# Predictions of a model fitted to DFT for real and hypothetical materials (not first-principles results)

According to ML-r2SCAN, V3Hf in contact with amorphous HfO2 (remark: a learned potential made the glass) has a work of adhesion Wad for rigid separation of 3.82 J/m2.

According to ML-r2SCAN, crystalline W3TaN4 in contact with amorphous HfO2 (remark: a learned potential made the glass) has a work of adhesion Wad for rigid separation of 1.36 J/m2.